However they are worded, all statements below give machine-learned estimates of the named method's results, not calculations or measurements. Some random noise has been added.

ML-estimated HSE06 puts the pairing energy (isolated neutral defects minus neutral pair, positive if bound) for interstitial Ru directly beside Cr on the Si sublattice in silicon at 1.7 eV.
The ML-estimated r2SCAN minimum segregation energy (interface minus semiconductor interior, at the most favourable site) for the In/SiGe(001) heterointerface hosting interstitial Cr (remark: an idealized interface) is -0.8 eV.
With exchange and correlation described by ML-estimated r2SCAN+rVV10, the relaxed interfacial work of separation for Fe(110) on Pd-ended delafossite-type PdCoO2(0001) with a sheet density of 7.3e14 S atoms per cm² where the two meet (remark: this method has passed no lab check, and failed one on pairs that react) is about 2.9 J/m2.
The pair stabilization energy (energy saved by combining two neutral defects into a neutral complex) for vanadium at an interstitial site and Mo occupying one Si site side by side in 3C-SiC, according to ML-estimated HSE06, is 3.3 eV.
The ML-estimated HSE06 functional places the sequential binding energy (energy with which the preformed neutral cluster holds one further neutral interstitial) for the O_i defect trapped by the B4V cluster in Si at 1.51 eV.
Here the relaxed work of separation (impurity left on the energetically preferred surface) for a film of In(101) on Al-ended Ta2AlC(0001) (211 MAX structure) with 13.3 atoms/nm² of Mn at the interface (remark: not checked against measurements) is given by ML-estimated r2SCAN as 2.3 J/m².
ML-estimated r2SCAN puts the relaxed work of separation for WC-ended W2C(110) (ζ-Fe2N structure) coated with RuAl(110), with 2.5e14 N atoms per square centimetre at the boundary (remark: not checked against measurements) at 3.4 J/m2.
Property: minimum segregation energy (interface minus semiconductor interior, at the most favourable site); system: Ta at an interstitial site in the interfacial region of Ni3Ge/Si(111) (remark: an idealized interface); ML-estimated r2SCAN value: -1.4 eV.
